Crystal; Space group; Theory; Estimated least direct gap slope with log volume [eV]
HfNF; R-3m, no. 166; ML-r²SCAN+rVV10; -0.3